Estimated by a model fitted to DFT

Within estimated r2SCAN+rVV10, ruthenium aluminide (100) [Pm-3m]/CuAu(101) [P4/mmm] is found to have a work of separation of 3.52 J/m².

cadmium uranate (010) [Cmmm]/RuIn3(001) [P4_2/mnm] was studied in estimated r2SCAN+rVV10, where its work of separation equals 0.92 J/m².

Within estimated r2SCAN+rVV10, Im-3m Cr(110) on P4/nmm PrSF(001) (remark: this method failed a lab check: work of separation) is found to have a work of separation of 1.84 J/m².

BaNbO3(100) [Pm-3m]/NdHg(110) [Pm-3m] was studied in estimated r2SCAN+rVV10, where its work of separation equals 1.89 J/m².

Within estimated r2SCAN+rVV10, copper disulfide (110) [Pa-3]/tantalum phosphide (101) [I4_1md] is found to have a work of separation of 3.44 J/m².

Within estimated r2SCAN+rVV10, Bi4Se3(0001) [R-3m]/alumina(0001) [R-3c] (remark: this method failed a lab check: work of separation) is found to have a work of separation of 0.54 J/m².

ditantalum silicide (101) [I4/mcm]/strontium nitride iodide (10-14) [R-3m] was studied in estimated r2SCAN+rVV10 (remark: this method failed a lab check: work of separation), where its work of separation equals 1.41 J/m².

Within estimated r2SCAN+rVV10, calcium molybdate (112) [I4_1/a]/zinc carbonate (10-14) [R-3c] is found to have a work of separation of 0.62 J/m².